Surrogate-model predictions

With surrogate r²SCAN+rVV10, we obtain for hexagonal TaB$_{2}$(0001) deposited on cubic KMgF$_{3}$(100) (remark: this method failed a lab check: work of separation) a work of separation of 0.8 J/m2.
With surrogate r²SCAN+rVV10, we obtain for cubic RbCaF$_{3}$(100) deposited on TiO$_{2}$(100) [P4$_{2}$/mnm] a work of separation of 0.7 J/m2.